According to ML-r2SCAN, Rh2Pt3GaLa12 in Pm, #6 has an incompressibility of 44 GPa. At the ML-r2SCAN with HSE06 band edges level, LaPb3 on 4H-SiC(000-1) (remark: this method failed a lab check) shows a Schottky barrier to the conduction band of 2.4 eV.